Machine-learning estimates, not calculations

Task: estimate the ML-estimated r2SCAN+rVV10 result for an Ir(110)/CuScO2(11-22) stack (remark: this method failed a lab check: work of separation).
Answer: work of separation 2.64 J/m²